Learned estimates of DFT results for materials that may not exist (not simulated directly):

Formula & Symmetry & Theory & Surface formation energy [J/m²] \\
\hline
orthorhombic Zn2HgAg2(001) surface & No. 62 & ML-r2SCAN meta-GGA & 0.65 \\